Estimates from a network trained on simulations:

ML-r²SCAN with HSE06 band edges predicts that Zr2Rh in contact with F-terminated diamond(100) (remark: this method failed a lab check) has a Schottky barrier to the valence band of 4.7 eV.

ML-r²SCAN with HSE06 band edges predicts that YH2 in contact with ZnO(000-1) (remark: this method failed a lab check) has a Schottky barrier to the valence band of 2.5 eV.

ML-r²SCAN with HSE06 band edges predicts that Ti3AlC2 on 3C-SiC(001) (remark: this method failed a lab check) has a Schottky barrier to the valence band of 2.0 eV.

ML-r²SCAN with HSE06 band edges gives Ti3Ir in contact with O-terminated diamond(100) (remark: this method failed a lab check) a Schottky barrier to the valence band of 2.1 eV.

ML-r²SCAN with HSE06 band edges gives TiRe in contact with α-Ga2O3(0001) (remark: this method failed a lab check) a Schottky barrier to the valence band of 4.6 eV.

ML-r²SCAN with HSE06 band edges predicts that ZrRu2 on SiGe(001) (remark: this method failed a lab check) has a Schottky barrier to the valence band of 0.5 eV.

ML-r²SCAN with HSE06 band edges gives YAu in contact with AlGaSb2(110) (remark: this method failed a lab check) a Schottky barrier to the valence band of 0.6 eV.

ML-r²SCAN with HSE06 band edges gives V2Ga5 on GaN(0001) (remark: this method failed a lab check) a Schottky barrier to the valence band of 2.2 eV.

ML-r²SCAN with HSE06 band edges gives Rh2P on InP(001) (remark: this method failed a lab check) a Schottky barrier to the valence band of 0.9 eV.

ML-r²SCAN with HSE06 band edges predicts that NbCo2Ga in contact with GaN(0001) (remark: this method failed a lab check) has a Schottky barrier to the valence band of 2.4 eV.

ML-r²SCAN with HSE06 band edges predicts that Ni4B3 in contact with GaP(100) (remark: this method failed a lab check) has a Schottky barrier to the valence band of 1.1 eV.

ML-r²SCAN with HSE06 band edges gives Ti5Ge3 in contact with α-Ga2O3(11-20) (remark: this method failed a lab check) a Schottky barrier to the valence band of 4.3 eV.

ML-r²SCAN with HSE06 band edges predicts that RuZn3 in contact with diamond(110) (remark: this method failed a lab check) has a Schottky barrier to the valence band of 1.0 eV.

ML-r²SCAN with HSE06 band edges gives YIn3 in contact with Ga2AsP(001) (remark: this method failed a lab check) a Schottky barrier to the valence band of 1.0 eV.

ML-r²SCAN with HSE06 band edges predicts that HfSn in contact with α-Ga2O3(0001) (remark: this method failed a lab check) has a Schottky barrier to the valence band of 4.6 eV.

ML-r²SCAN with HSE06 band edges gives Ag3Sn in contact with Si(110) (remark: this method failed a lab check) a Schottky barrier to the valence band of 0.4 eV.